Predictions of a model fitted to DFT for possibly hypothetical materials (not calculations):

With ML-HSE06 with spin–orbit coupling, we obtain for the junction between Cd₀.₆₂₅Zn₀.₃₇₅Se and Hg₀.₆₈₇₅Cd₀.₃₁₂₅S₀.₆₈₇₅Te₀.₃₁₂₅, (001) orientation, at the in-plane lattice constant of ZnTe (remark: this method failed a lab check) a hole barrier from Zn₀.₃₇₅Cd₀.₆₂₅Se into Hg₀.₆₈₇₅Cd₀.₃₁₂₅S₀.₆₈₇₅Te₀.₃₁₂₅ of -0.39 eV. Calculations on 4H-SiC covered by amorphous B₀.₈Sn₀.₂O₁.₆ with ML-r2SCAN with hybrid band edges (remark: a learned potential made the glass; this method failed a lab check) yield an electron tunneling barrier of 1.04 eV.